Machine-learning estimates for known or invented materials.

We ran ML-r²SCAN on trigonal CaCoSnF6 [#149] and found that its predicted least direct gap with spin-orbit coupling is 2.54 eV.
When trigonal MgBe2N2(0001) with a cubic RuAl(111) overlayer is calculated with ML-r²SCAN+rVV10 with HSE06 band edges (remark: this method failed a lab check), the hole barrier is 1.95 eV.